Surrogate-model predictions

At the surrogate r2SCAN+rVV10 level, chromium monoboride (111) grown on V₃B₂ (110) shows a work of separation of 5.35 J/m².